Machine-learning estimates, not calculations

Pm-3m HoRh(100)/P6/mmm YCo5(0001) was studied in surrogate r²SCAN+rVV10, where its work of separation equals 4.26 J/m².
P63/mmc MoSe2(0001) on R-3m Ba3V2O8(0001) was studied in surrogate r²SCAN+rVV10, where its work of separation equals 0.3 J/m².